# Machine-learning estimates for real and hypothetical materials

[ML-r2SCAN] CaMg2RuH8 [Aem2]: predicted VBM–CBM gap = 2.84 eV
[an ML model of a learned potential] Ge31Se39Si12Te18 glass: ρ = 4.36 g cm⁻³
[ML-r2SCAN+rVV10] K2PdTe2 [Immm]: directionally averaged lattice thermal conductivity κ_l at room temperature for a monoisotopic composition (Peierls–Boltzmann equation, r2SCAN) = 1.91 W/mK
[ML-r2SCAN+rVV10] Ti3MoN4 [Cmmm], (110) surface: work function = 3.83 eV
[ML-r2SCAN] MoZn4Pt [F-43m]: rigidity modulus = 82 GPa
[ML-r2SCAN+rVV10] Li2TlPdBr6 [P-1]: m_e* = 1.26 m_e
[ML-r2SCAN] Ti3SnCN [P-3m1]: intraband plasma frequency = 3.44 eV
[ML-r2SCAN] Li3NbO4 [P-1]: bulk modulus B_0 = 95 GPa
[ML-r2SCAN] Ta5Hg2 [C2/c], (310) surface: surface energy γ = 1.88 J/m2
[ML-r2SCAN+rVV10] bilayer CuBiAs2S6 (remark: this method failed a lab check): W_sep = 0.303 J/m2
[ML-r2SCAN+rVV10] Li3PO4 [Pmn2_1], (010) surface: IP = 6.43 eV
[ML-r2SCAN] ZrRhSb [F-43m], neutral Rh vacancy, Rh-rich: ΔE_f = 3.30 eV
[ML-r2SCAN] non-crystalline B10Ca72Co5P13 (remark: a learned potential made the glass; the modulus is about 15% above a fully relaxed glass's): E-modulus = 25.1 GPa
[ML-HSE06] MnRh3Pb4 [P-43m]: predicted VBM–CBM gap = 0.00 eV
[ML-r2SCAN] Zr8Fe2Co14Pd15 [P-4m2], (001) surface: surface energy γ = 1.82 J/m2
[ML-r2SCAN+rVV10 with HSE06 band edges] ordered Cs0.5K0.5MgF3 [Cmcm], Cs monovacancy (remark: further charges may be stable): (1+/0) thermodynamic transition level above the valence band edge = 1.03 eV